Machine-learning estimates, not calculations

According to ML-predicted HSE06, Be on Si's site next to interstitial Cu in diamond cubic Si has an energy gain upon Be_Si(-2) + Cu_i(+1) → Be_Si–Cu_i(-1) of 1.14 eV.
At the ML-estimated HSE06 level, a complex of a Be_Ga substitution and interstitial As in zinc-blende GaAs (space group F-43m) shows a binding energy (attraction positive) for Be_Ga(-1) + As_i(-1) → Be_Ga–As_i(-2) of 0.14 eV.
According to estimated HSE06, a nearest-neighbor pair of tungsten replacing a zirconium atom and a tin atom occupying a zirconium site in monoclinic ZrO2 (space group P21/c) has a binding energy of the 0 complex of 0.09 eV.
According to ML-estimated HSE06, Mg on C's site next to interstitial O in diamond has a binding energy (positive if they attract) (between neutral defects) of 4 eV.
According to ML-HSE06, the Ag_Hf substitutional defect next to the As-on-Hf substitution in monoclinic HfO2 (space group P21/c) has an energy lowering upon pairing, Ag_Hf(-3) + As_Hf(-1) → Ag_Hf–As_Hf(-4) of -0.11 eV.
At the ML-HSE06 level, the Ga_Si-N_i complex in alpha-quartz SiO2 (space group P3221) shows an energy released by the reaction Ga_Si(0) + N_i(+2) → Ga_Si–N_i(+2) of 1.86 eV.
At the estimated HSE06 level, the 1NN complex of an interstitial O atom with Zn at a site normally held by O in wurtzite ZnO shows an equilibrium binding energy at the conduction band's bottom of 1.18 eV.
At the estimated HSE06 level, the 1NN complex of a single Nb atom replacing Ga with the Te-on-Sb substitution in cubic GaSb shows a complex binding energy for total charge +1 of 0.21 eV.